Surrogate-model predictions

surrogate HSE06 gives an In_Ga-Zn_Ga pair in β-Ga₂O₃ (remark: shallow levels aren't counted) a charge-state transition level (+/0) referenced to the VBM of 0.65 eV.
ML-predicted HSE06 gives a Ga_Si-K_Hf pair in zircon-type HfSiO₄ (remark: shallow levels aren't counted) a charge-state transition level (2-/3-) referenced to the VBM of 2.29 eV.